Estimated by a model fitted to DFT

| Crystal | Theory | Remark | Result |
|---|---|---|---|
| Pd (110)/Bi₂Sn₂O₇ (110) stack | ML-estimated r2SCAN+rVV10 | this method failed a lab check: work of separation | separation work 1 J/m^2 |
| Fm-3m Ir(111) on Fddd RuAl2(001) | ML-estimated r2SCAN+rVV10 | this method failed a lab check: work of separation | separation work 5.1 J/m^2 |
| TaO₂ (100)/SnSe (100) (Pnma) stack | ML-estimated r2SCAN+rVV10 | this method failed a lab check: work of separation | separation work 0.3 J/m^2 |
| Zn (0001) bonded to Bi₂O₃ (−101) | ML-estimated r2SCAN+rVV10 | this method failed a lab check: a work of adhesion's change between two substrates | ideal work of separation (W_sep) 0.7 J/m^2 |
| Pd₃Sn (100)/orthorhombic SrZrO₃ (010) stack | ML-estimated r2SCAN+rVV10 | this method failed a lab check: work of separation | separation work 1.7 J/m^2 |
| TiNiSn (110)/CuCrO₂ (1-102) stack | ML-estimated r2SCAN+rVV10 | - | separation work 1.8 J/m^2 |
| RuAl(110) on SiO2(101) (α-cristobalite structure) | ML-estimated r2SCAN+rVV10 | this method failed a lab check: a work of adhesion's change between two substrates | ideal work of separation (W_sep) 0.4 J/m^2 |
| Ni (111) bonded to BaO-terminated BaSnO₃ (001) | ML-estimated r2SCAN+rVV10 | this method failed a lab check: a work of adhesion's change between two substrates | ideal work of separation (W_sep) 0.8 J/m^2 |